Machine-learning estimates for possibly hypothetical materials (not first-principles results):

[ML-DD-RSH-CAM] O5 Si2 Sr1 (Pnma), Oᵢ defect (remark: further charges may be stable): acceptor level (0/-) above Ev = 5.25 eV
[ML-DD-RSH-CAM] Se3 Ti1 (P2₁/m), Ta_Se defect (remark: further charges may be stable): acceptor level (0/-) above Ev = 0.63 eV
[ML-DFT-r2SCAN] interface between FeB₄ and AlGaAs₂(110): interface energy E_int = 1.78 J/m²
[ML-HSE06 with spin–orbit coupling] interface of Ge with Hg₀.₀₆₂₅Mg₀.₉₃₇₅S, pseudomorphic on Ge(110) (remark: this method failed a lab check): valence-band offset (Ge minus Hg₀.₀₆₂₅Mg₀.₉₃₇₅S) = 2.54 eV
[ML-r2SCAN+rVV10] MnZnTe₄ (2L) (remark: this method failed a lab check): energy per unit area required to separate the layers = 0.417 J/m²
[ML-r2SCAN with hybrid band edges] a-P₀.₈Si₀.₂O₁.₆ gate dielectric on 4H-SiC (remark: a learned potential made the glass; this method failed a lab check): conduction band offset (P₀.₈Si₀.₂O₁.₆ relative to 4H-SiC) = 4.38 eV
[ML-r2SCAN+rVV10] amorphous Hf59Si41 oxynitride with 46% N (remark: a learned potential made the glass): density (d) = 7.25 g cm⁻³
[ML-r2SCAN with HSE06's shift] a-Ge₁₈Te₃₇S₄₅ (remark: a learned potential made the glass; this method failed a lab check): estimated Tauc-plot optical bandgap = 1.00 eV
[an ML model of a learned potential] amorphous Ge47As11Se42: mass per unit volume = 4.67 g cm⁻³
[ML-DFT-r2SCAN] Cs3 Cu1 O8 (I4/mmm), (112) facet: ionization energy = 4.34 eV
[ML-r2SCAN+U, with HSE06's ε∞] Tl4WF7 (C2/m): static dielectric constant = 16.6
[ML-r2SCAN+rVV10] Bi1 Se4 Sr1 Y1 (P2/m): formation energy per atom = -1.63 eV atom⁻¹
[ML-DFT-r2SCAN] In2 Li2 O16 Te1 W3 (P2): electronic dielectric permittivity εel (r2SCAN meta-GGA) = 4.28
[ML-DFT-r2SCAN] Mg5MoZn4 (P4/mmm): shear modulus G = 34.1 GPa
[ML-HSE06 with spin–orbit coupling] interface of AlAs₀.₄₃₇₅Sb₀.₅₆₂₅ with In₀.₈₁₂₅Al₀.₁₈₇₅P, pseudomorphic on InP(110) (remark: this method failed a lab check): conduction-band offset (In₀.₈₁₂₅Al₀.₁₈₇₅P minus AlAs₀.₄₃₇₅Sb₀.₅₆₂₅) = -0.37 eV
[ML-r2SCAN+rVV10] Ba1 Se3 Si1 (Pnma) (remark: without LO-TO splitting): highest-frequency Γ mode without LO–TO splitting = 491 1/cm
[ML-DFT-r2SCAN] Al1 Fe1 Mg2 O12 Si3 Tl1 (P1), (101) facet: surface energy per unit area = 0.93 J/m²
[ML-r2SCAN with HSE06 band edges] In3Ga4AuN8 (P21/c), N vacancy (remark: further charges may be stable): acceptor level (0/-) above Ev = 1.40 eV
[ML-DFT-r2SCAN] Ca1 Ge2 O7 Ta1 (C2): electron band mass = 2.04 m_e
[ML-r2SCAN+rVV10] In2N (P-3m1): compression modulus = 75 GPa
[ML-r2SCAN+rVV10, quasi-harmonic to first order] La3 N1 O1 Se2 (C2/m): mean linear thermal expansion coefficient at room temperature from r2SCAN = 9.5 10⁻⁶/K
[ML-HSE06 with spin–orbit coupling] interface of Hg₀.₁₈₇₅Zn₀.₃₁₂₅Mg₀.₅S with In₀.₃₇₅Al₀.₆₂₅As, pseudomorphic on InP(001) (remark: this method failed a lab check): valence-band offset (Hg₀.₁₈₇₅Zn₀.₃₁₂₅Mg₀.₅S minus In₀.₃₇₅Al₀.₆₂₅As) = -1.20 eV
[ML-DFT-HSE06] Ba4 Na2 O9 Th2 (P1̄): estimated band gap Eg = 4.57 eV
[ML-r2SCAN+rVV10] P6/mmm LaCu2(0001) on Pnma Mg2SiO4(100) (remark: this method failed a lab check): work per unit area to separate the interface into two free surfaces = 1.23 J/m²